Values estimated by a neural network for known or invented materials:

| formula | symmetry | theory | formation enthalpy [eV per atom] |
|---|---|---|---|
| Sn₂GeAs₄ | I-4 | ML-r2SCAN+rVV10 | -0.03 |
| CaTi12NbIr10 | I4/mmm | ML-DFT (r2SCAN) | -0.83 |
| VNi₄Pt₃ | I4/mmm | ML-DFT (r2SCAN) | -0.25 |
| NdRu₂RhO₆ | P1 | ML-DFT (r2SCAN) | -1.63 |
| AlSi3C3N | P3m1 | ML-PBE0 | -0.56 |
| Pr₂HoTaN₄ | C2/c | ML-DFT (r2SCAN) | -1.60 |
| NiB4 | P63/mmc | ML-DFT (PBEsol) | 0.00 |
| Fr₂Cu₂SnO₄ | C2/c | ML-DFT (r2SCAN) | -1.28 |
| PdCrSnO6 | P42nm | ML-r2SCAN+U | -1.47 |
| Co₆GaGe | Fm-3m | ML-DFT (PBEsol) | -0.09 |
| Y₂Zn₁₂Si₇ | P-6 | ML-DFT (r2SCAN) | -0.14 |
| Zr7PtAs8N2 | P-6m2 | ML-DFT (r2SCAN) | -1.12 |
| KPrSnTe3 | P3m1 | ML-r2SCAN+rVV10 | -1.18 |
| PtGeSe4 | P2/m | ML-DFT (r2SCAN) | -0.35 |
| BaGe | P2₁2₁2₁ | ML-DFT (r2SCAN) | -0.68 |
| SmPaO₄ | Fd-3m | ML-DFT (r2SCAN) | -3.92 |